Predictions of a model fitted to DFT for real and hypothetical materials (not simulated directly).

ML-r²SCAN run on Hg₂Cd₂Be₂CaSrS₈ (space group P1̄) finished: electronic permittivity by r2SCAN = 5.8
ML-r²SCANh run on Ti₃Sc₂O₉ (space group C2/m) finished: electronic permittivity = 5.3
ML-HSE run on Rb₆K₂FrAs₃ (space group I4̄) finished: electronic permittivity = 6.0
ML-r²SCAN and r²SCAN+rVV10 run on Tl₂GeSe₃ (space group P1̄) finished: electronic permittivity = 8
ML-HSE run on Ba4Sr2Ca2Hf5O18 (space group I4/mmm) finished: electronic permittivity = 3.8
ML-r²SCAN run on ScLaC₃N₆ (space group P2₁/c) finished: electronic permittivity = 4.3
ML-r²SCAN+U and HSE06 run on V₄LiO₄F (space group I4/m) finished: electronic permittivity = 5.0
ML-r²SCAN and r²SCAN+rVV10 run on CeSb₃Se₆ (space group P2₁/m) finished: electronic permittivity = 12
ML-r²SCAN run on Tl₃Rb₂Sb₅S₇O₃ (space group P1) finished: electronic permittivity by r2SCAN = 6.0
ML-r²SCAN run on HfRb₂TeO₆ (space group Fm3̄m) finished: electronic permittivity by r2SCAN = 4.0
ML-HSE06, on the structure from r²SCAN+rVV10 run on SnNaP (space group P6₃mc) finished: electronic permittivity in HSE06 = 9
ML-HSE run on Gd₂NaSe₃Cl (space group P2₁/m) finished: electronic permittivity = 5.1
ML-HSE run on Y₂Sr₃P₄ (space group R3) finished: electronic permittivity = 7.5
ML-PBEsol+U run on V₂Gd₂O₇ (space group Fd3̄m) finished: electronic permittivity = 7.2
ML-r²SCAN run on RbNbB₂O₆ (space group R3̄) finished: electronic permittivity by r2SCAN = 3.3
ML-HSE run on CoFeLa₂O₈ (space group I4₁/amd) finished: electronic permittivity = 5.5